# Surrogate-model predictions (not calculations)

formula	symmetry	theory	position of the reflectivity dip [nm]
AlP₆	P4/nbm	ML-DFT (r2SCAN)	550
Mg₂Cu₃Al₂	R3̄m	ML-DFT (r2SCAN)	612
LaMgRu	Cmce	ML-DFT (r2SCAN)	510
Cu₃In	Pmmn	ML-DFT (r2SCAN)	506
Co₂SiNi₃Te₈	Imma	ML-DFT (r2SCAN)	470
PtAgTe	F-43m	ML-DFT (r2SCAN)	639
YAg₃	I4/mmm	ML-DFT (r2SCAN)	441
LaZnAlN	P4/nmm	ML-DFT (r2SCAN)	503
MnMgSb₃	P4̄3m	ML-DFT (r2SCAN)	522
La₂NiIrSi₂	Imm2	ML-DFT (r2SCAN)	512
Ba₂Ho₁₂In₃Ni	Pm	ML-r2SCAN+rVV10	530
Y₂Zn₃Al	Cm	ML-DFT (r2SCAN)	435
Dy₅Ga₂Te₂	Cmce	ML-DFT (r2SCAN)	426
La2Ir3AuSb4	P-4m2	ML-DFT (r2SCAN)	581
Nb₂PtAl	P4/mmm	ML-DFT (r2SCAN)	476
Cr₂Ni₃AsPd₆	P4̄n2	ML-DFT (r2SCAN)	481
Mg₄Pd₂Ni₃	C2/m	ML-DFT (r2SCAN)	444
Sc₂TiPd₃	Cmmm	ML-DFT (r2SCAN)	435
SrAuAl	P6₃/mmc	ML-DFT (r2SCAN)	610
PdCuGa	P6̄2m	ML-DFT (r2SCAN)	585
La₁₂ZrIn₃	P4/mmm	ML-DFT (r2SCAN)	531
Cu4AgAl3	Pmma	ML-DFT (r2SCAN)	695
GdZn₃	Cmcm	ML-DFT (r2SCAN)	513
In₁₅SrBi₄	P4/mmm	ML-r2SCAN+rVV10	556
Zn₁₂CrMo	P6̄	ML-DFT (r2SCAN)	534
Nb₂BiTe₂Pd₉Ru	P4/mmm	ML-DFT (r2SCAN)	487
ScTa₃C₃	I4₁32	ML-DFT (r2SCAN)	470
Sm₄Co₃In₁₆	P4/mmm	ML-DFT (r2SCAN)	533
Pt₂GaB₂	I4/mmm	ML-DFT (r2SCAN)	600
TiCrB₂	Amm2	ML-DFT (r2SCAN)	459
Ca₄GaSiC₂	P6̄m2	ML-DFT (r2SCAN)	475
Ag₂Cu₃Al₆	P6̄2m	ML-DFT (r2SCAN)	581